Properties predicted by machine learning for real and hypothetical materials (not simulated directly):

With ML-r²SCAN+rVV10 with HSE06 band edges, we obtain for orthorhombic GeS(100) contacted by cubic RhSi(110) (remark: this method failed a lab check) an electron barrier height of 0.94 eV.
With ML-r²SCAN+rVV10 with HSE06 band edges, we obtain for cubic SrTiO$_{3}$(100) contacted by rhombohedral Ti$_{5}$Al$_{2}$C$_{3}$(0001) (remark: this method failed a lab check) an electron barrier height of 0.10 eV.
Calculations on cubic InAs(110) contacted by hexagonal TaS$_{2}$(0001) with ML-r²SCAN+rVV10 with HSE06 band edges (remark: this method failed a lab check) yield an electron barrier height of 0.10 eV.
Calculations on cubic GeTe(100) contacted by bcc Ta(111) with ML-r²SCAN+rVV10 with HSE06 band edges (remark: this method failed a lab check) yield an electron barrier height of 0.38 eV.